A fitted model's guesses for known or invented materials.

With ML-DFT-r2SCAN, we obtain for NbIr6Al5 in #71 a mean acoustic wave velocity of 3.27 km/s.
With ML-r²SCAN+rVV10, we obtain for Na3MgZnBr3Cl4 in #160 a hole effective mass along the c axis of 13.3 mₑ.
Calculations on La2MgPd4Ga3 in #115 with ML-DFT-r2SCAN yield a best-axis ρλ of 11.2 ×10⁻¹⁶ Ω m².
With ML-DFT-r2SCAN, we obtain for La2MgNi3Te4 in #115 an elastic stiffness constant C66 of 34.6 GPa.
With ML-r²SCAN+rVV10, against HSE06's band edges, we obtain for S_i in SP in #12 an ionisation energy of the defect's deepest level with respect to the closer band edge of 0.66 eV.
Calculations on Sr2LaSi2Pd4 in #12 with ML-r²SCAN+rVV10 yield an interband ε2 at 5 eV of 5.68.
Calculations on BaLaAgTe2S in #63 with ML-r²SCAN+rVV10 yield an E_coh of 4.64 eV/atom.
Calculations on GaHf5 in #115 with ML-DFT-r2SCAN yield a luminous transmittance T_lum for a 10 nm thin film of 23.6 %.
Calculations on MnSnS4 in #10 with ML-r²SCAN+rVV10 yield a conduction-band density-of-states effective mass of 1.88 mₑ.
With ML-HSE06 + spin-orbit coupling, we obtain for the Al0.75Ga0.25As0.8125P0.1875/GaAsP (18.75% P) interface on a (001) GaAs substrate a predicted bandgap of Al0.75Ga0.25As0.8125P0.1875 of 1.95 eV.
With ML-r²SCANh, we obtain for GaCoMoO7 in #123 a max. atomic moment of 1.42 μB.
With ML-DFT-r2SCAN, we obtain for Mn6CdFe2Sn3S12 in #82 an ab-plane hole mass of 6.1 mₑ.
Calculations on BNiIrZn in F-43m with ML-DFT-r2SCAN yield an interband ε2 at 5 eV of 8.24.
With ML-DFT-r2SCAN, we obtain for SeScNi2 in #25 an ε1 at 633 nm of 2.3.
With ML-DFT-r2SCAN, we obtain for VCoCuGa in #217 a F_vib(200 K) of 17.5 meV per atom.
Calculations on CsBaLaIrO6 in #216 with ML-DFT-r2SCAN yield an electron polaron mass of 1.06 mₑ.
Calculations on HfGe in Cmm2 with ML-DFT-r2SCAN yield an E-modulus of 175 GPa.
Calculations on SrHgTeI3 in #4 with ML-r²SCAN+rVV10 and HSE06 yield a frequency of the most intense IR-active phonon of 108 cm^-1.
Calculations on K2Li2PdO4 in #12 with ML-r²SCAN shifted to the HSE06 gap yield a birefringence value (Δn) at λ = 589 nm of 0.36.
Calculations on Na20Se2S3O15 in #150 (at 300 K) with ML-r²SCAN+U yield a phonon thermal diffusivity of 0.58 mm²/s.
With ML-DFT-r2SCAN, we obtain for Sr2CuAu3Al4 in #115 a luminous transmittance T_lum for a 10 nm thin film of 30.1 %.
With ML-DFT-r2SCAN, we obtain for Ba2In2O5 in #160 a maximum piezoelectric coupling k² for the thickness mode of 1.15 %.
With ML-DFT-r2SCAN, we obtain for Ga2Au3Cd2 in #63 an optical reflectivity R at 450 nm of 71.0 %.
Calculations on ZrTa3Co2W6 in #164 with ML-DFT-r2SCAN yield a r.m.s. Fermi speed of 3.10 ×10⁵ m/s.